Estimates for ideal, clean interfaces

Pmmn Ag3Sn(100) on I4/mmm Ca4As2O(001) by surrogate r2SCAN+rVV10 (remark: this method failed a lab check: work of separation) → work of separation per unit area 0.95 J/m2
R-3m B13C2(0001) on P21/c MoO2(10-1) by surrogate r2SCAN+rVV10 → work of separation per unit area 3.97 J/m2
I41md NbAs(101) on P-3m1 CaCd2Sb2(0001) by surrogate r2SCAN+rVV10 (remark: this method failed a lab check: work of separation) → work of separation per unit area 1.16 J/m2
hexagonal Co(101̄1)/orthorhombic InVO₄(010) junction by surrogate r2SCAN+rVV10 (remark: this method failed a lab check: work of separation) → work of separation per unit area 1.74 J/m2
HfO₂(001) (Pbca)/tetragonal ZrGeO₄(001) junction by surrogate r2SCAN+rVV10 → work of separation per unit area 3.03 J/m2
cubic InSb(110)/rhombohedral RbIO₃(112̄0) junction by surrogate r2SCAN+rVV10 → work of separation per unit area 0.56 J/m2
cubic Ag(111)/rhombohedral Zr₃O(101̄1) junction by surrogate r2SCAN+rVV10 → work of separation per unit area 2.36 J/m2
tetragonal V₈N(100)/tetragonal In(101) junction by surrogate r2SCAN+rVV10 → work of separation per unit area 2.94 J/m2
cubic Rh(111)/hexagonal Ta₃AlC₂(0001) junction by surrogate r2SCAN+rVV10 → work of separation per unit area 6.19 J/m2
tetragonal In(101)/hexagonal PrBr₃(101̄0) junction by surrogate r2SCAN+rVV10 (remark: this method failed a lab check: work of separation) → work of separation per unit area 0.23 J/m2
hexagonal Ta₂AlC(0001)/orthorhombic PdSe₂(001) junction by surrogate r2SCAN+rVV10 (remark: this method failed a lab check: work of separation) → work of separation per unit area 3.11 J/m2
cubic RuAl(100)/cubic PdAs₂(110) junction by surrogate r2SCAN+rVV10 → work of separation per unit area 4.15 J/m2